Calculated results with some random noise added

monoclinic HfO2, V_Hf vacancy next to an O vacancy
functional: approximate HSE06
remark: the host may rearrange around v_Hf–v_O(0); the host may rearrange around v_Hf(0)
E_B (neutral): 6.13 eV